Estimated by a model fitted to DFT

Calculations on the Al_Hf-Se_O complex in ferroelectric orthorhombic HfO2 with ML-predicted HSE06 yield a binding energy (positive if they attract) (Al_Hf(-1) + Se_O(+2) → Al_Hf–Se_O(+1)) of 1.93 eV.